Neural-network predictions for materials that may not exist.

[ML-HSE] Cs₂AlIn₇BiAs₁₀ in Pc, No. 7: estimated least direct gap = 0.44 eV
[ML-r²SCAN] Nb12MoO33 in P1: estimated least direct gap = 2.62 eV
[ML-HSE] Rb₂ScBiTe₄ in P2/m, No. 10: estimated least direct gap = 2.00 eV
[ML-HSE] Cd₃Te₂S in Cmc2₁, No. 36: estimated least direct gap = 1.65 eV
[ML-HSE] TaMn₂Hg₆Ge₂Se₁₄ in C2, No. 5: estimated least direct gap = 1.00 eV
[ML-r2SCAN+rVV10] InGeSb5Se6S6 in P-1: estimated least direct gap = 1.41 eV
[ML-r²SCAN] NaNbO₃ in P-3m1, No. 164: estimated least direct gap = 3.87 eV
[ML-r2SCAN+U] CaCoMnF₆ in P222, No. 16: estimated least direct gap = 3.69 eV
[ML-HSE] Ba₃V₂O₂(PO₄)₄ in P-1, No. 2: estimated least direct gap = 3.35 eV
[ML-r²SCAN] LiMgB₁₃C in Ima2, No. 46: estimated least direct gap = 2.48 eV
[ML-HSE] Ge₅H₄NBr in Fdd2, No. 43: estimated least direct gap = 2.13 eV
[ML-HSE] Ba₄Hf₃O₁₀ in P-1, No. 2: estimated least direct gap = 5.30 eV